ML estimates for real and hypothetical materials

We ran ML-r²SCAN on Zr₃Sb₃Pd₃Ru₂Rh (space group R3̄m) and found that its ωp is 2.61 eV. We ran ML-HSE06 on Gd vacancy in LiGdTe2 (space group P3m1) (remark: further charges may be stable) and found that its transition level ε(0/−) measured from the VBM is 0.47 eV.